Estimates, from a fitted model

Columns: ML-estimated direct gap [electron-volts]; ML-estimated θ_D [kelvin]; ML-estimated atomic volume Ω [Å³]; ML-estimated thermal conductivity k [W/(m K)]
Ba₃SrHo₆Ti₄O₂₁, 4.2 438 13.52 1.61
CsHg2Cl5, 4.0 121 30.5 0.372
Cu₂.₄Tl₀.₆BiTe₃, 0.52 152 26.2 0.56
PH9PtC3S2, 3.6 214 11.81 2.37
TiNF, 2.7 591 11.14 7.3
Al0.71Ga1.29O3, 6.2 670 9.73 9.3
CuTeS₂, 1.3 241 21.8 2.05
Ge₀.₂₃Sn₀.₇₇S (Pnma, orthorhombic), 1.3 228 23.6 1.00